Compound & Symmetry & Theory & Result \\
\hline
monoclinic CaHfGe$_{2}$O$_{7}$ & C2 & ML-r²SCAN shifted to the HSE06 gap & reciprocal dispersive power 50.9 \\
rhombohedral RbScS$_{2}$ & R-3m & ML-r²SCAN + SOC & magnitude of the valence-band spin splitting 0.00 meV \\
tetragonal K$_{3}$Fe$_{3}$Co$_{7}$Bi$_{6}$ & I4/mmm & ML-DFT-r2SCAN & spectral reflectance R(λ) at 450 nm 44.3 % \\
tetragonal Hf$_{2}$Au$_{3}$ & P4/nmm & ML-DFT-r2SCAN & visible light transmittance of a 10 nm film 23.3 % \\